These calculated values have been blurred a little, so none is exact.

The approximate r²SCAN prediction for the ΔE relative to the closest pair (lowest found, q = +2, d = 3.74 Å) of S on N's site next to Sn on Ga's site in wurtzite GaN (P63mc) is -0.47 eV.
We report the approximate r²SCAN unrelaxed interfacial separation energy per unit area for the crystalline Zr3HfN4–ZrO2 interface, with 7 interfacial O atoms per nm² (remark: a learned potential made the glass) as 4.19 J/m².
What does approximate HSE06 give for the (2+/+) CTL below the CBM of a nitrogen–boron divacancy in h-BN (P63/mmc) (remark: the host may rearrange around v_B–v_N(+2); the host may rearrange around v_B–v_N(+1))? about 5.1 eV.
In the case of the Sc-for-Ga or Sc-for-In substitution at the heterointerface of In0.25Ga0.75N on (0001)-oriented GaN (2.85×10¹⁴ per cm²) (remark: a nearly equal site gives another shift), the bulk-to-interface segregation energy ΔE_seg (GaN bulk reference) from approximate r²SCAN is -0.1 eV.
If you need the (2-/4-) CTL above the VBM for C on O's site next to Mg on Zr's site in monoclinic ZrO2 (P21/c), approximate HSE06 gives 4.01 eV.
As for Br interstitial migration in β-Ga2O3 (C2/m, q=-1) (remark: In r2SCAN a form with the displaced host atom further from the guest, or the host further rearranged, lies up to 0.2 eV below the lowest compact form), the upper-bound migration barrier for 2D percolation within the (1 0 0) plane with approximate r²SCAN comes out at 2.9 eV.
Checked the approximate r²SCAN+rVV10 with HSE06 band edges conduction band offset ΔE_c (positive if lower in Gd2Ti2O7) for Gd2Ti2O7(110) covered by Bi2Sn2O7(110) (remark: 4f levels left out) and got about -0.01 eV.
In the approximate r²SCAN description of Cu as an interstitial at the interface of Si0.5Ge0.5 on Si(001) (1.69×10¹⁴ per cm²) (remark: another sort of site lies lower; the alloy is an ordered stand-in), the bulk-to-interface segregation energy ΔE_seg (Si0.5Ge0.5 bulk reference) is about -0.24 eV.
For reference, the approximate r²SCAN migration barrier ΔE_m in all three dimensions (upper limit) for F migration by the vacancy mechanism in BeO (P63mc, wurtzite, on O's site, paired with a vacancy of O, charge +3) (remark: The guest and the vacancy have formal charges of one sign, so they may repel, and be kept together only by the definition) is about 2.90 eV.
Approximate HSE06 | a Zn atom occupying a Ga lattice site complexed with a Cl atom occupying an O lattice site in β-Ga2O3 (C2/m) | binding energy E_b (> 0 is attractive) for Fermi level at the host's own trapped hole's level | 0.12 eV
Note on Cl as an interstitial at the interface of Al0.25Ga0.75N on GaN(0001) (2.85×10¹⁴ per cm²) (remark: a nearly equal site gives another shift): interstitial energy in the Al0.25Ga0.75N interior with respect to the main interface site with approximate r²SCAN is about 0.05 eV.
According to approximate r²SCAN with hybrid band edges, the valence band offset ΔE_v (positive if lower in La0.6Al0.4O1.5) for the GaN–La0.6Al0.4O1.5 interface (remark: a learned potential made the glass) equals 1.33 eV.
The segregation energy relative to the bulk for Sb_Si at the a-Ti0.50Si0.50/Si contact (sample 23, plane 2, site 3, neighbours: 2 Ti, 3 Si), according to approximate r²SCAN (VASP, relaxed), is about -0.64 eV.
Estimated bulk-to-interface segregation energy ΔE_seg (AlN bulk reference) for the Si-for-Al or Si-for-Ga substitution at the heterointerface of AlN on (0001)-oriented GaN (0.71×10¹⁴ per cm²) (approximate r²SCAN): -0.29 eV.
Using approximate r²SCAN, we find that the impurity energy at the interface relative to the Ge interior for N in place of Ge at the interface of GaAs on Ge(001) (0.78×10¹⁴ per cm²) is about -0.45 eV.
For Al0.0625Ga0.9375As0.0625Sb0.9375/AlSb, pseudomorphic on GaSb(001), the conduction band offset ΔE_c (positive if lower in Al0.0625Ga0.9375As0.0625Sb0.9375) at the approximate HSE06 with spin–orbit coupling level of theory is about 0.66 eV.
The (+/0) CTL above the VBM that approximate HSE06 assigns to interstitial F complexed with a Sn atom occupying an In lattice site in bixbyite In2O3 (remark: Sn_In–F_i(+1) is lower with its parts further apart) is 0.2 eV.
